Approximate values from a learned model for known or invented materials:

With ML-r2SCAN+rVV10, we obtain for amorphous Al48La34Si18 oxynitride with 25% N (remark: a learned potential made the glass) a formation energy per atom (E$_{form}$) of -2.87 eV per atom.